Predictions of a model fitted to DFT for known or invented materials:

crystal & space group & system & theory & remark & result \\
\hline
CdxZn1−xO (x = 0.125)–GaN heterointerface, strained to GaN (10−10) & - & - & ML-HSE06 + SOC & this method failed a lab check & VBM of Cd0.125Zn0.875O relative to GaN 0.1 eV \\
orthorhombic YInO3(101) slab & - & from the bulk band edges & ML-r2SCAN+U & - & ionization potential 5.9 eV \\
PdCu3Zn2 & P4/mmm & (001) surface & ML-r2SCAN & - & OH adsorption energy (r2SCAN) -0.5 eV \\
Cd0.75Mg0.25S0.875Se0.125–InP heterointerface, strained to InP (001) & - & - & ML-HSE06 + SOC & this method failed a lab check & CBM of InP relative to Cd0.75Mg0.25S0.875Se0.125 0.0 eV \\
BaSr7Hg8O16 & P-1 & - & ML-r2SCAN & - & static relative permittivity 9 \\
Al0.4Si0.33Hf0.27O1.8 glass & - & - & ML-r2SCAN+rVV10 & a learned potential made the glass & gravimetric density 4.7 g/cm3 \\
Ti3NbAl2(11-20) slab & P-3m1 & - & an ML model of the study of adsorption in HSE06 (starting from r2SCAN's structures) & - & adsorption energy E_ads of CO calculated with the HSE06 hybrid functional -3.0 eV \\
ZnCd2As2O8 & P-1 & - & ML-r2SCAN & - & heat of formation -1.5 eV per atom \\
Cu & Pm-3n & dilute Al solute & ML-r2SCAN & - & enthalpy of solution from the pure element -0.6 eV \\
Sn & Fd-3m & dilute Pd solute & ML-r2SCAN & - & enthalpy of solution from the pure element 0.2 eV \\
silicon aluminum boron oxynitride glass (Al/(Si+Al+B) = 0.16, B/(Si+Al+B) = 0.03, N/(N+O) = 0.4) & - & - & ML-r2SCAN+rVV10 & a learned potential made the glass & gravimetric density 2.7 g/cm3 \\
Sr3Pd7Al2(0001) slab & R-3m & - & ML-r2SCAN & - & γ_surf 1.0 J m⁻² \\
C13H15N3O3 & Cc & - & ML-r2SCAN & - & static relative permittivity 4.1 \\
Ta0.76Si0.13Te0.11O2.38 glass & - & - & ML-r2SCAN with HSE06's shift & a learned potential made the glass; this method failed a lab check & predicted band gap energy by the Tauc method 4.6 eV \\
Sn0.55In0.3Al0.15O1.77 glass & - & - & ML-r2SCAN & a learned potential made the glass & static dielectric constant ε_0 14 \\
Sr3Al4 & Immm & - & ML-PBEsol & - & bulk modulus B_0 33 GPa \\
P6_3mc PbI2(0001) [4H polytype]/P4_2/nmc HfO2(001) junction & - & - & ML-r2SCAN+rVV10 with HSE06 band edges & - & VBM of PbI2 relative to HfO2 2.3 eV \\
Rh(001) on MgSiN2(100) (β-NaFeO2 structure) & - & - & ML-r2SCAN+rVV10 & this method failed a lab check & work of separation 2.8 J m⁻² \\
Ca3Al3SbSi2O14 & P321 & Na at an interstitial site (Na_i) & an ML model of the study of a defect (r2SCAN, against HSE06's band edges) & further charges may be stable & defect formation energy at mid-gap under the most favorable growth conditions 1.5 eV \\
Si0.52Mg0.48O1.52 glass & - & - & an ML model of a learned potential & - & specific mass 2.6 g/cm3 \\
NiSi2 contact to 6H-SiC(000-1) & - & - & ML-r2SCAN with HSE06 band edges & this method failed a lab check & Schottky barrier height for electrons 1.0 eV \\
AlSi2P & R3m & substitutional Mg on the Al site (Mg_Al) & ML-HSE06 & further charges may be stable & transition level ε(0/−) measured from the VBM 0.2 eV \\
RaIrO3 & C2/c & - & ML-r2SCAN & - & plasma frequency ω_p 1.4 eV \\
Zr3Cu4Sn2 & P-62m & - & ML-r2SCAN & - & electron-phonon resistivity at 300 K 79 μΩ-cm \\